Values estimated by a neural network for known or invented materials (not calculations):

When the SrHf0.5Ti0.5O3/CaZrO3 interface, coherently strained to (001)-oriented BaHf0.75Ti0.25O3 is calculated with an ML model of a dielectric-dependent hybrid with spin–orbit coupling (remark: this method failed a lab check), the barrier height for holes going from SrHf0.5Ti0.5O3 to CaZrO3 is 0.34 eV.
We ran an ML model of a dielectric-dependent hybrid with spin–orbit coupling on the β-(Al0.25Ga0.75)2O3/β-Al1.25In0.25Ga0.5O3 interface, coherently strained to (001)-oriented β-AlIn0.5Ga0.5O3 (remark: this method failed a lab check) and found that its barrier height for holes going from β-Al0.5Ga1.5O3 to β-Al1.25In0.25Ga0.5O3 is 0.27 eV.
We ran an ML model of a dielectric-dependent hybrid with spin–orbit coupling on the BaZr0.75Ti0.25O3/Sr0.5Pb0.5TiO3 interface, coherently strained to (001)-oriented GdScO3 (remark: this method failed a lab check) and found that its barrier height for holes going from BaZr0.75Ti0.25O3 to Sr0.5Pb0.5TiO3 is -1.21 eV.
When the PbHfO3/KNbO3 interface, coherently strained to (001)-oriented Sr0.5Pb0.5SnO3 is calculated with an ML model of a dielectric-dependent hybrid with spin–orbit coupling (remark: this method failed a lab check), the barrier height for holes going from PbHfO3 to KNbO3 is 0.59 eV.
We ran an ML model of a dielectric-dependent hybrid with spin–orbit coupling on the LaGaO3/LaSc0.75Lu0.25O3 interface, coherently strained to (001)-oriented KNbO3 (remark: this method failed a lab check) and found that its barrier height for holes going from LaGaO3 to LaSc0.75Lu0.25O3 is -0.30 eV.
We ran an ML model of a dielectric-dependent hybrid with spin–orbit coupling on the BaZr0.75Hf0.25O3/La0.5Y0.5Al0.75Lu0.25O3 interface, coherently strained to (001)-oriented SrTiO3 (remark: this method failed a lab check) and found that its barrier height for holes going from BaZr0.75Hf0.25O3 to La0.5Y0.5Al0.75Lu0.25O3 is -0.44 eV.
When the β-Al0.5In0.25Ga1.25O3/β-Al1.25In0.5Ga0.25O3 interface, coherently strained to (−201)-oriented β-Ga2O3 is calculated with an ML model of a dielectric-dependent hybrid with spin–orbit coupling (remark: this method failed a lab check), the barrier height for holes going from β-Al0.5In0.25Ga1.25O3 to β-Al1.25In0.5Ga0.25O3 is 0.05 eV.
We ran an ML model of a dielectric-dependent hybrid with spin–orbit coupling on SrSn0.75Ti0.25O3/KNbO3 on NdGaO3(001) (remark: this method failed a lab check) and found that its barrier height for holes going from SrSn0.75Ti0.25O3 to KNbO3 is -0.34 eV.